Neural-network predictions for known or invented materials (not calculations):

Crystal	Symmetry	Functional	Hole effective mass m_h* [m₀]
Cs2Sn2Se5	C2/c	ML-r2SCAN+rVV10	2.57
YZr3F15	R3m, rhombohedral	ML-r2SCAN meta-GGA	18.8
yttrium titanium tantalum oxide	P312, trigonal	ML-r2SCAN meta-GGA	2.52
Nb5Ga3Bi2Mo3W2O35	Pnma, orthorhombic	ML-r2SCAN meta-GGA	8.5
CaZnSbH	P3m1, trigonal	ML-r2SCAN meta-GGA	0.314
C16H20FeLiN	P-1	ML-r2SCAN+rVV10	30.7
C12H8O4Ga	C2/c, monoclinic	ML-r2SCAN+rVV10	8.4
Na7GaCu16I24	P-1, triclinic	ML-r2SCAN+rVV10	3.8
LaY15O24	C2, monoclinic	ML-r2SCAN meta-GGA	5.6
LiRhAs2O7	P2_1, monoclinic	ML-r2SCAN meta-GGA	4.6
Sc8Fe3CoO16	P4122	ML-r2SCAN+U	24.8
selenium disulphide	C2, monoclinic	ML-r2SCAN+rVV10	0.92